Approximate values from a learned model for real and hypothetical materials (not first-principles results)

When C4Y5 in R-3m, rhombohedral is calculated with ML-r²SCAN, the ε_2^inter(1.25 eV) is 11. When Be2LaRu2 in Fddd, orthorhombic is calculated with ML-r²SCAN, the ε_2^inter(1.25 eV) is 32. When Mn2Pt9Zn in P4/mmm is calculated with ML-r²SCAN, the ε_2^inter(1.25 eV) is 35. We ran ML-r2SCAN+rVV10 on Bi2GaSn in P4/mmm, tetragonal and found that its ε_2^inter(1.25 eV) is 43. We ran ML-r²SCAN on Al11SrY in C2/m, monoclinic and found that its ε_2^inter(1.25 eV) is 58. When Pt2Si in R-3m, rhombohedral is calculated with ML-r²SCAN, the ε_2^inter(1.25 eV) is 24. We ran ML-r²SCAN on Ba2Sr14Ca8AcLa7S32 in Amm2 and found that its ε_2^inter(1.25 eV) is 1.3. We ran ML-r²SCAN on Zr6Zn32InIr3Pt2 in Amm2 and found that its ε_2^inter(1.25 eV) is 37. We ran ML-r²SCAN on Fe4MnZr in F-43m, cubic and found that its ε_2^inter(1.25 eV) is 39. We ran ML-r²SCAN on CuGaRhSnY in I4, tetragonal and found that its ε_2^inter(1.25 eV) is 22. When Ge3Sb4Zn in R3m, rhombohedral is calculated with ML-r2SCAN+rVV10, the ε_2^inter(1.25 eV) is 11. We ran ML-r²SCAN on Nb5Ru6Ti in P2/m, monoclinic and found that its ε_2^inter(1.25 eV) is 36. We ran ML-r²SCAN on MoTaV14 in Cmmm, orthorhombic and found that its ε_2^inter(1.25 eV) is 23. When FeMoTiW4Zr3 in Pmmm, orthorhombic is calculated with ML-r²SCAN, the ε_2^inter(1.25 eV) is 40. We ran ML-r²SCAN on AgGa2Zn8 in P4/mmm, tetragonal and found that its ε_2^inter(1.25 eV) is 40. We ran ML-r²SCAN on Hf4Ni3Pd in Pmm2, orthorhombic and found that its ε_2^inter(1.25 eV) is 32. We ran ML-r²SCAN on BaGa2MgSn in Imm2, orthorhombic and found that its ε_2^inter(1.25 eV) is 24. We ran ML-r²SCAN on Cu2Ni2Ti in Immm, orthorhombic and found that its ε_2^inter(1.25 eV) is 29. When Ge8O3Pd4Pt3Zn2 in P1, triclinic is calculated with ML-r²SCAN, the ε_2^inter(1.25 eV) is 23. When MnCo2Ni in I4/mmm is calculated with ML-r²SCAN, the ε_2^inter(1.25 eV) is 33. We ran ML-r²SCAN on Ca2Ga2InPtSb in Pmmm, orthorhombic and found that its ε_2^inter(1.25 eV) is 23. When ScZn2Ti in P4/mmm is calculated with ML-r²SCAN, the ε_2^inter(1.25 eV) is 25. When In9Ir6Ni3Rh7 in C2/m, monoclinic is calculated with ML-r²SCAN, the ε_2^inter(1.25 eV) is 38. We ran ML-r²SCAN on Ag3InMgScSn2 in P4/mmm, tetragonal and found that its ε_2^inter(1.25 eV) is 35. We ran ML-r2SCAN+rVV10 on As8La16Pd3Se3Te2 in P4mm, tetragonal and found that its ε_2^inter(1.25 eV) is 7. When ordered BaIn0.5Al0.5 in Imm2, orthorhombic is calculated with ML-r²SCAN, the ε_2^inter(1.25 eV) is 18. When Sr3Cd8Ge4 in I4/mmm is calculated with ML-r²SCAN, the ε_2^inter(1.25 eV) is 19. When Ca9Si17Yb in P-3m1, trigonal is calculated with ML-r²SCAN, the ε_2^inter(1.25 eV) is 17. When Fe2Nb2Pd3Pt5Rh2 in I-4m2, tetragonal is calculated with ML-r²SCAN, the ε_2^inter(1.25 eV) is 45. When N7SbSiTi6V3 in P-6m2, hexagonal is calculated with ML-r²SCAN, the ε_2^inter(1.25 eV) is 37. We ran ML-r²SCAN on YMo6Te8 in R-3 and found that its ε_2^inter(1.25 eV) is 5.1. When Ga13Nb5 in Cmmm, orthorhombic is calculated with ML-r²SCAN, the ε_2^inter(1.25 eV) is 19.